Learned estimates of DFT results for possibly hypothetical materials (not calculations)

| formula | symmetry | case | functional | remark | result |
|---|---|---|---|---|---|
| (10-1)-oriented Mn<sub>3</sub>Fe surface | P2<sub>1</sub>/m | - | ML-r²SCAN | - | work function 4.07 eV |
| 1L-antimonene supported on Cu (110) | - | - | ML-r2SCAN+rVV10 with HSE06 band edges | this method failed a lab check | electron barrier 0.67 eV |
| In0.4375Al0.1875Ga0.375P/In0.0625Ga0.9375As on GaAs(001) | - | - | ML-HSE06 + spin-orbit coupling | this method failed a lab check | electron barrier from the first layer into the second -0.39 eV |
| SrCuScTeS<sub>2</sub> | Cmcm | - | ML-r²SCAN | - | static permittivity 19.3 |
| Be<sub>2</sub>Sn<sub>2</sub>SbP<sub>3</sub> | C2 | - | ML-r²SCAN | - | electronic permittivity by r2SCAN 11.6 |
| LiAgSiSe3 | Cc | - | ML-HSE | - | estimated band gap 2.62 eV |
| Fm-3m RbF(100) on P4/nmm SrTiN2(001) | - | - | ML-r2SCAN+rVV10 | this method failed a lab check | work of separation 0.62 J/m² |
| Hg<sub>0.625</sub>Mg<sub>0.375</sub>Se<sub>0.125</sub>Te<sub>0.875</sub>–Mg<sub>0.4375</sub>Cd<sub>0.5625</sub>Te heterointerface, pseudomorphic on Cd<sub>0.4375</sub>Mg<sub>0.5625</sub>Te(001) | - | - | ML-HSE06 + spin-orbit coupling | this method failed a lab check | hole barrier from the first layer into the second 0.35 eV |
| SnMoO<sub>4</sub> | I4<sub>1</sub>/a | - | ML-r²SCAN | - | static permittivity 44.9 |
| amorphous SiO2/HfO2 with an oxide layer of 75% Rb and 25% Pb | - | - | ML-r²SCAN | a learned potential made the glass; this method failed a lab check; the HfO2 is largely crystalline | threshold shift -1.832 V |
| tetragonal barium magnesium disilicate | - | Na substituting for Mg, under the most favorable growth conditions for the defect | ML-r2SCAN with HSE06 band edges | further charges may be stable | formation energy with Fermi level in mid gap 0.26 eV |
| (110)-oriented LuN<sub>2</sub>Ga<sub>4</sub> surface | I4/mmm | - | ML-GGA-PBEsol | - | surface energy 0.84 J/m² |
| Hg<sub>2</sub>MnPbO<sub>6</sub> | C2/m | - | ML-r2SCAN+U | - | estimated band gap 0.87 eV |
| cubic TbHg (111) grown on ε-GaSe (0001) | - | - | ML-r2SCAN+rVV10 | this method failed a lab check | work of separation 1.32 J/m² |
| double perovskite Ca<sub>2</sub>AlNbO<sub>6</sub> | - | - | ML-r²SCAN | - | electronic permittivity 4.24 |
| La3Zn10InCu8 | P63 | - | ML-r²SCAN | - | shear modulus 35.5 GPa |
| Li<sub>3</sub>Ta<sub>3</sub>Cu<sub>7</sub>Ir<sub>6</sub>Rh | Amm2 | - | ML-r²SCAN | - | plasma frequency 3.24 eV |
| β-Ga<sub>1.25</sub>Al<sub>0.75</sub>O<sub>3</sub>–β-Al<sub>0.5</sub>In<sub>0.25</sub>Ga<sub>1.25</sub>O<sub>3</sub> heterointerface, pseudomorphic on β-Ga<sub>2</sub>O<sub>3</sub>(010) | - | - | an ML model of a dielectric-dependent hybrid + spin-orbit coupling | this method failed a lab check | hole barrier from the first layer into the second -0.08 eV |
| Mo2Ge | I4/mcm | - | ML-r2SCAN, from the Fermi surface | - | mean plasma frequency 4.77 eV |
| KHF2 | I4/mcm | Ba on K's site, in the growth that favours it most | ML-r2SCAN with HSE06 band edges | further charges may be stable | formation energy with Fermi level in mid gap 0.40 eV |
| LiSc2O3 | P63/mmc | - | ML-r2SCAN+rVV10 | - | estimated band gap 0.00 eV |
| Bi<sub>2</sub>O<sub>3</sub> (010) (bismite type) with an Al (001) overlayer | - | - | ML-r2SCAN+rVV10 | this method failed a lab check | work of separation 1.27 J/m² |
| rhombohedral GaBO<sub>3</sub> (10-14) grown on cubic NbN (100) | - | - | ML-r2SCAN+rVV10 | this method failed a lab check | work of separation 1.43 J/m² |
| NiClO<sub>4</sub>·H<sub>2</sub>O | C2/c | - | ML-r²SCAN | - | static permittivity 5.67 |
| K6Ag4TeAu2Se2O6 | P-1, no. 2 | - | ML-HSE06 with spin-orbit coupling | - | estimated band gap 1.84 eV |
| BeZn<sub>5</sub>Si<sub>2</sub>S<sub>6</sub> | P2<sub>1</sub> | - | ML-r²SCAN | - | static permittivity 9.3 |
| WO(P<sub>2</sub>O<sub>7</sub>) | C2/m | I substituting for W | ML-HSE | further charges may be stable | transition level above valence band (+1/0) 1.60 eV |
| M'-type GdTaO<sub>4</sub> (11-1) on a SiC (100) [F-43m] substrate | - | - | ML-r2SCAN+rVV10 with HSE06 band edges | 4f levels left out | valence offset (film less substrate) -2.79 eV |
| HfTi<sub>2</sub>O<sub>5</sub> | Cmc2<sub>1</sub> | for T = 300 K | ML-r2SCAN+U | - | isotopically pure lattice thermal conductivity 8.5 W/(m K) |
| Zr2Mg | Cmcm | - | ML-r²SCAN | - | estimated band gap 0.00 eV |
| KSmCdSe<sub>3</sub> | P2<sub>1</sub> | for T = 300 K | ML-r2SCAN+rVV10 | - | isotopically pure lattice thermal conductivity 1.03 W/(m K) |
| Tc3Ge | C2/m | - | ML-r²SCAN | - | energy of formation -0.07 eV per atom |